These calculated values have been blurred a little, so none is exact

approximate HSE06 gives the gallium-lithium pair (Ga_As–Li_i) in gallium arsenide (GaAs) a transition level ε(+1/0) measured from the VBM of 0.15 eV.
approximate HSE06 gives C on O's site next to interstitial Li in beta-Ga2O3 (C2/m) (remark: the host may rearrange around C_O–Li_i(+3); the host may rearrange around C_O(+2)) an association energy (energy cost of separating the pair) for C_O^{+2} + Li_i^{+1} → (C_O–Li_i)^{+3} of -0.28 eV.
approximate HSE06 predicts that the aluminum-germanium pair (AlLa–GeLa) in hexagonal La2O3 has a transition level ε(+1/−1) measured down from the CBM of 1.81 eV.
approximate HSE06 gives the cadmium-vacancy pair (CdIn–VP) in indium phosphide (InP) an association energy (energy cost of separating the pair) for Cd_In^{-1} + v_P^{+3} → (Cd_In–v_P)^{+2} of 1.41 eV.